# Approximate values from a learned model for real and hypothetical materials (not first-principles results)

CsPdSe [P2₁/c, #14] was studied in ML-HSE06 with spin-orbit coupling where it matters, averaged at 300 K, over all directions, where its average hole effective mass (HSE06) equals 1.01 m0.

RbH₂AsO₃Se [Cm, #8] was studied in ML-r²SCAN, where its effective mass of holes equals 4.6 m0.

LiZnF3 [R3c] was studied in ML-r²SCAN, where its effective mass of holes equals 3.6 m0.

Within ML-r²SCAN, Ca₃Y₃AgSb₆Se₁₇ [R-3m, #166] is found to have an effective mass of holes of 0.72 m0.

SnAs₄Se₈ [F-43m, #216] was studied in ML-HSE06 with spin-orbit coupling where it matters, averaged at 300 K, over all directions, where its average hole effective mass (HSE06) equals 0.66 m0.

Within ML-r²SCAN, K₃NbS₄ [I-43m, #217] is found to have an effective mass of holes of 1.82 m0.

KLiSi₁₀O₂₁ [P2/c, #13] was studied in ML-r2SCAN+rVV10, where its effective mass of holes equals 8.7 m0.

Within ML-HSE06 with spin-orbit coupling where it matters, averaged at 300 K, over all directions, Be₂Hf₂N₃P [C2, #5] is found to have an average hole effective mass (HSE06) of 0.66 m0.

K₃CaMg₂F₉ [P-3m1, #164] was studied in ML-r²SCAN, where its effective mass of holes equals 6.3 m0.

Within ML-r²SCAN, Ba5Re3O15Cl [P63cm] is found to have an effective mass of holes of 18.0 m0.

Within ML-r2SCAN+rVV10, V₂Nb₃Br₉ [C2/m, #12] is found to have an effective mass of holes of 6.6 m0.

RaSr₂Te₃ [Immm, #71] was studied in ML-r²SCAN, where its effective mass of holes equals 0.66 m0.

Within ML-r²SCAN, Ca₈PoS₇ [R-3m, #166] is found to have an effective mass of holes of 0.70 m0.

KBa₄Bi₃O [I4/mcm, #140] was studied in ML-r2SCAN+rVV10, where its effective mass of holes equals 1.22 m0.

Y₂MnO₂Se₂ [C2/m, #12] was studied in ML-r²SCAN, where its effective mass of holes equals 1.54 m0.

C₂H₈AsClO₃ [P2₁, #4] was studied in ML-r2SCAN+rVV10, where its effective mass of holes equals 5.2 m0.